Approximate values from a learned model for known or invented materials (not simulated directly).

ML-r2SCAN+rVV10 with HSE06 band edges predicts that monolayer WS2 on graphite (remark: this method failed a lab check) has an electron barrier of 0.71 eV.
ML-r2SCAN with HSE06's shift predicts that non-crystalline Zr₀.₆₉Y₀.₁₇Si₀.₁₄O₁.₉₁₅ (remark: a learned potential made the glass; this method failed a lab check) has a predicted Tauc gap of 5.26 eV.
ML-r2SCAN+rVV10 gives MgSnO (P4/nmm) a predicted band gap of 0.00 eV.
ML-r2SCAN+rVV10 with HSE06 band edges gives Re (0001) in contact with monoclinic tungsten trioxide-structured WO₃ (001) an electron barrier of 0.21 eV.
ML-r2SCAN+rVV10 predicts that amorphous Al53B24Si23 oxynitride with 14% N (remark: a learned potential made the glass) has a formation energy of -2.68 eV/atom.
ML-r2SCAN with HSE06 band edges gives antisite magnesium on the zinc sublattice in Mg₃BeZn₃Cd₂O₉ (No. 61) (remark: further charges may be stable) a transition level above valence band (+1/0) of 0.35 eV.
ML-r2SCAN+rVV10 predicts that C₆H₄Cu₂N₂S₂ (No. 40) has a predicted band gap of 1.42 eV.
ML-HSE06 + SOC gives the junction between In₀.₀₆₂₅Al₀.₉₃₇₅Sb and In₀.₁₂₅Al₀.₈₇₅As₀.₁₂₅Sb₀.₈₇₅ on a (001) InAs substrate (remark: this method failed a lab check) an electron barrier from the first layer into the second of 0.01 eV.
ML-r2SCAN+rVV10 predicts that the (221) surface of Li6PH2I (Fm-3m) has a surface energy of 0.54 J/m².
ML-optB86b-vdW gives Zr₂₅Te₄₈ (No. 143) a predicted band gap of 0.00 eV.
ML-r2SCAN+rVV10 gives bilayer TiNBr (remark: this method failed a lab check) a work of separation of 0.245 J/m².
ML-r2SCAN+rVV10 gives the Sr₃In₂As₄(100) surface (No. 58) (from the bulk band edges) an ionization energy of 3.44 eV.
ML-r2SCAN with HSE06's shift gives amorphous As46In17Se37 (remark: a learned potential made the glass; this method failed a lab check) a predicted Tauc gap of 1.06 eV.
ML-r2SCAN+rVV10 gives C₁₁H₁₅Cl₂NO₂ (No. 4) an electron effective mass of 7.1 electron masses.
ML-r2SCAN+rVV10 gives CaCuC (No. 132) a predicted band gap of 0.00 eV.
ML-r2SCAN+rVV10 gives Cu (111) in contact with orthorhombic perovskite-structured LaGaO₃ (010) (remark: this method failed a lab check) a work of separation of 1.93 J/m².
ML-r2SCAN meta-GGA predicts that BaTmMnN₄ (No. 4) has a static dielectric constant of 18.4.
ML-r2SCAN meta-GGA gives the Ni₅Sn₁₂(111) surface (No. 123) a surface energy of 0.56 J/m².
ML-r2SCAN+rVV10 with HSE06 band edges predicts that hexagonal InN (112̄0) with a cubic Ag (100) overlayer (remark: this method failed a lab check) has an electron barrier of -0.56 eV.
ML-HSE06 + SOC gives the junction between InAs₀.₅P₀.₅ and Al₀.₉₃₇₅Ga₀.₀₆₂₅Sb on a (001) GaSb substrate (remark: this method failed a lab check) a hole barrier from the first layer into the second of -0.34 eV.
ML-r2SCAN+rVV10 with HSE06 band edges predicts that cubic BAs (111)A with a hexagonal Ru (101̄0) overlayer, coincidence cell 3 (remark: this method failed a lab check) has an electron barrier of 1.24 eV.
ML-r2SCAN meta-GGA predicts that Sr₂CaTeO₆ (No. 225) has a predicted band gap of 4.26 eV.
ML-r2SCAN meta-GGA gives ScZrRuIn (P4mm) a formation energy of -0.60 eV per atom.
ML-r2SCAN+rVV10 gives monolayer HfS₂ supported on Bi (011̄2) a unrelaxed work of separation of 0.34 J/m².